Estimates for ideal, clean interfaces

ML-estimated r²SCAN+rVV10 gives a C15 YNi₂ (100)/cubic VN (100) junction a work of separation per unit area of 2.46 J/m^2.
ML-estimated r²SCAN+rVV10 predicts that a tetragonal WB (112)/hexagonal WS₂ (0001) junction (remark: this method failed a lab check: work of separation) has a work of separation per unit area of 0.53 J/m^2.
ML-estimated r²SCAN+rVV10 predicts that a hexagonal Tm (0001)/cubic Li₃Sb (111) junction (remark: this method failed a lab check: work of separation) has a work of separation per unit area of 1.27 J/m^2.
ML-estimated r²SCAN+rVV10 predicts that a δ-NbN (100)/tetragonal Fe₂B (211) junction has a work of separation per unit area of 2.58 J/m^2.
ML-estimated r²SCAN+rVV10 predicts that a PbFCl-type CaHBr (001)/hexagonal Si₃N₄ (101̄0) junction has a work of separation per unit area of 0.31 J/m^2.
ML-estimated r²SCAN+rVV10 predicts that a cubic LaRh₂ (111)/fcc Cu (111) junction has a work of separation per unit area of 2.65 J/m^2.
ML-estimated r²SCAN+rVV10 gives an orthorhombic Cu₂SnTe₃ (010)/cubic YSe (100) junction a work of separation per unit area of 1.07 J/m^2.
ML-estimated r²SCAN+rVV10 gives a L12 VRh₃ (110)/tetragonal Ir₃Si (101) junction a work of separation per unit area of 4.96 J/m^2.
ML-estimated r²SCAN+rVV10 predicts that a cubic La (111)/CsCl-type PrCd (111) junction has a work of separation per unit area of 1.76 J/m^2.
ML-estimated r²SCAN+rVV10 gives a cubic MgPd (100)/hexagonal Nb₄AlC₃ (0001) junction a work of separation per unit area of 3.82 J/m^2.
ML-estimated r²SCAN+rVV10 gives a hexagonal TiB₂ (101̄1)/hexagonal Hf (101̄0) junction a work of separation per unit area of 4.31 J/m^2.
ML-estimated r²SCAN+rVV10 predicts that a hexagonal ZrNi₃ (101̄0)/cubic LuRh₂ (100) junction has a work of separation per unit area of 3.83 J/m^2.
ML-estimated r²SCAN+rVV10 gives a CsCl-type TbZn (110)/bcc Mo (100) junction a work of separation per unit area of 3.66 J/m^2.
ML-estimated r²SCAN+rVV10 predicts that an orthorhombic CaAg (010)/hexagonal CrSb (0001) junction has a work of separation per unit area of 1.69 J/m^2.
ML-estimated r²SCAN+rVV10 gives P6/mmm TiB2(10-12) on P42/mnm GeO2(110) (remark: this method failed a lab check: work of separation) a work of separation per unit area of 3.82 J/m^2.
ML-estimated r²SCAN+rVV10 predicts that a perovskite GdScO₃ (100)/perovskite GdGaO₃ (100) junction has a work of separation per unit area of 3.21 J/m^2.